At the ML-r2SCAN level, the (001) surface of AgB3P2Te2 (space group P-4m2) shows an ionisation energy of 3.83 eV. According to ML-DD-RSH-CAM, a vacant oxygen site (Va(O)) in CuBaO2 (space group R-3m) (remark: further charges may be stable) has a (+/0) donor level above the valence band of 2.61 eV. According to ML-r2SCAN+rVV10, melt-quenched amorphous HfO2–In2O3 (80.2 mol% HfO2, 19.8 mol% In2O3) (remark: a learned potential made the glass) has a ΔE_form of -3.14 eV per atom. According to ML-r2SCAN+U, Y6CrW8Se8O26 (space group Pnma) has an average electron effective mass of 4.8 m_0. At the ML-r2SCAN+rVV10 with HSE06 band edges level, antimony on the potassium site (Sb(K)) in K2ZnTe2 (space group P42/mcm) (remark: further charges may be stable) shows a (+/0) donor level above the valence band of 0.85 eV. According to an ML model of a learned potential, amorphous Ga97Ti3 oxide has a mass density of 4.27 g/cc. At the ML-r2SCAN+rVV10 with HSE06 band edges level, monoclinic V2O5 (001) with a rhombohedral KErTe2 (10-14) overlayer (remark: 4f levels left out) shows a barrier height for holes going from KErTe2 to V2O5 of 2.68 eV. At the ML-HSE06 level, Ca4Nb2O9 (space group P21/c) shows an estimated band gap of 4.95 eV. At the ML-HSE06 level, melt-quenched amorphous La0.51Si0.29Sc0.2O0.98N0.44 (remark: a learned potential made the glass) shows an estimated E_gap (incl. tail states) of 3.82 eV. At the ML-PBEsol level, Nb4Sb5 (space group I4/m) shows a shear elastic modulus of 54 GPa. At the ML-r2SCAN level, Cs4PbO4 (space group R-3m) shows an ε_inf of 3.39. At the ML-r2SCAN level, TaPdGe (space group Imm2) shows a plasma energy ħω_p of 2.68 eV. According to ML-r2SCAN with HSE06 band edges, Cr on Ti's site in Mg6TiO8 (space group Fm-3m) (remark: further charges may be stable) has an acceptor ionization energy (0/-) of 3.06 eV. According to ML-r2SCAN+rVV10, a two-layer Al2Si4O11 slab (remark: this method failed a lab check) has a work of adhesion of 0.239 J m-2. At the ML-r2SCAN with hybrid band edges level, amorphous Sm0.8Sc0.2O1.5 on GaN (remark: a learned potential made the glass; this method failed a lab check; 4f levels left out) shows a conduction band discontinuity (Sm0.8Sc0.2O1.5 relative to GaN) of 1.33 eV. At the ML-r2SCAN level, amorphous Mg65B23La12 oxide (remark: a learned potential made the glass) shows a static relative permittivity of 11.2. According to ML-HSE06, on the structure from HSEsol, YAgPbSe3 (space group P4bm) has a high-frequency dielectric constant (HSE06) of 9.4. According to ML-r2SCAN+rVV10, the AuAl2 (111)/1L MoTe2 contact has a W_ad (unrelaxed) of 0.63 J m-2. According to ML-r2SCAN+rVV10, AsPS4 (space group P21/m) has an average electron effective mass of 0.94 m_0. According to ML-r2SCAN, Li2SrGeO4 (space group P3121) has an estimated band gap of 4.74 eV. At the ML-RPBE level, NdAs5Sn(001) (space group Cmcm) shows an energy of oxygen adsorption with the revised Perdew–Burke–Ernzerhof (RPBE) functional of 0.48 eV. At the ML-r2SCAN level, the Rh–Zr antisite pair in ZrRh2In2 (space group P-3m1) (charge: 0) shows an antisite pair formation energy (nearby sites) of 2.51 eV. At the ML-r2SCAN+U level, FeGeF6 (space group P-1) (temperature: 300 K) shows a lattice thermal conductivity κ_pure of isotopically pure material of 4.4 W/(m K). According to ML-r2SCAN+rVV10, amorphous La64Al36 oxide (remark: a learned potential made the glass) has a Young modulus of 87 GPa.